A fitted model's guesses for possibly hypothetical materials

We ran ML-DFT-r2SCAN on a neutral missing Se atom in CsDySe$_2$ [R$\bar{3}$m, #166] (in the selenium-rich limit) and found that its formation energy is 4.93 eV.
When Mg at the In position in BiIn$_2$O$_3$F$_3$ [Pbcm, #57] is calculated with ML-DFT-HSE06 (remark: further charges may be stable), the transition level above valence band (0/-1) is 0.65 eV.
When MgPd (111) on Ga$_2$AsP (100) [zincblende (110)], coincidence cell 3 is calculated with ML-r2SCAN+rVV10 (remark: this method failed a lab check), the work of separation is 1.82 J/m².
When B at an interstitial site in ScPO$_4$ [I4$_1$/amd, #141] is calculated with an ML model of the study of a defect (r2SCAN, against HSE06's band edges) (remark: further charges may be stable), the defect's formation energy in mid-gap, under the growth that favours it is 3.83 eV.